ML-DFT-HSE06 gives rhombohedral TiV5Zn2Cu2O13 in R-3 a predicted energy band gap of 1.50 eV.
ML-DFT-HSE06 gives monoclinic Ba2MnPdO6 in C2/m a predicted energy band gap of 2.53 eV.
ML-DFT-HSE06 predicts that triclinic Co2MnV3(PO4)6 in P1 has a predicted energy band gap of 1.60 eV.
ML-DD-r2SCANH with spin-orbit coupling gives orthorhombic Sb4Te2SeS3 in Pmc21 a predicted energy band gap of 0.82 eV.
ML-DFT-HSE06 gives Ba2Mg2Zn2Al3P4N3 in P321 a predicted energy band gap of 1.62 eV.
ML-DFT-HSE06 predicts that tetragonal RbMgBr2F in P4/mmm has a predicted energy band gap of 5.20 eV.
ML-DFT-HSE06 gives rhombohedral Sc6Ti7N12 in R-3 a predicted energy band gap of 0.00 eV.
ML-DFT-HSE06 gives cubic CsLa3GeSe3 in I4132 a predicted energy band gap of 0.30 eV.